Output of a DFT surrogate for materials that may not exist (not calculations)

monoclinic Ca₂C₂Te [C2/m] by an ML model of a calculation of effective masses (r²SCAN on HSE06's structure, without spin-orbit coupling) => average effective mass of holes 0.69 m0
C2H4O2 [P4/mmm] by ML-r2SCAN => hole effective mass m_h* 2.88 m0
orthorhombic ZnCrF₇ [Imma] by ML-r²SCAN+rVV10 => hole effective mass m_h* 8.2 m0
double perovskite LiSm₂OsO₆ by ML-r2SCAN => hole effective mass m_h* 4.2 m0
monoclinic C₆H₈AuN₃ [C2/m] by ML-r²SCAN+rVV10 => hole effective mass m_h* 1.23 m0
triclinic K₂SrHgSbAs [P1̄] by ML-r2SCAN => hole effective mass m_h* 0.86 m0
K2Na4Li6Ge3O12 [R32] by ML-r2SCAN => hole effective mass m_h* 7.5 m0
HgF2 [Fm-3m] by ML-r2SCAN => hole effective mass m_h* 2.84 m0
monoclinic Ba₂UF₈ [C2/m] by ML-r2SCAN => hole effective mass m_h* 46 m0
monoclinic ordered NaGaTe₁.₅Se₀.₅ [C2] by ML-r²SCAN+rVV10 => hole effective mass m_h* 0.57 m0
orthorhombic Sr₂Al₆O₁₁ [Pnnm] by ML-r2SCAN => hole effective mass m_h* 7.7 m0
triclinic Te₁₂H₁₅NOS [P1̄] by ML-r²SCAN+rVV10 => hole effective mass m_h* 1.06 m0
monoclinic Tl₂Ni₂PoO₆ [C2/m] by ML-r²SCAN+U => hole effective mass m_h* 1.17 m0
tetragonal sodium orthophosphate (Na₃PO₄) [I4̄2m] by ML-r2SCAN => hole effective mass m_h* 8.6 m0
triclinic C₁₅H₁₂Hf₂Cl₄S [P1̄] by ML-r²SCAN+rVV10 => hole effective mass m_h* 6.8 m0
CaAlNbO5 [Cc] by ML-r2SCAN => hole effective mass m_h* 3.23 m0
orthorhombic ZnNiHfO(VO₄)₂ [Pnma] by ML-r²SCAN+U => hole effective mass m_h* 4.7 m0
Ca4Sb2O9 [P-3c1] by ML-r2SCAN => hole effective mass m_h* 7.6 m0
monoclinic SrLaZnSbO₆ [Pc] by ML-r2SCAN => hole effective mass m_h* 2.22 m0
SnGeTeSe [Ima2] by ML-r2SCAN => hole effective mass m_h* 0.173 m0
tetragonal YBi₂O₄Cl [P4/mmm] by ML-r²SCAN+rVV10 => hole effective mass m_h* 1.10 m0
trigonal thallium fluorosilicate (Tl₂SiF₆) [P3̄m1] by ML-r2SCAN => hole effective mass m_h* 2.74 m0
KLiTlSb [R3m] by ML-r²SCAN+rVV10 => hole effective mass m_h* 0.46 m0
cubic RbRu(CN)₃ [Fm3̄m], carriers: holes by ML-HSE06 with spin-orbit coupling where it matters, averaged at 300 K, over all directions => average hole effective mass (HSE06) 1.13 m0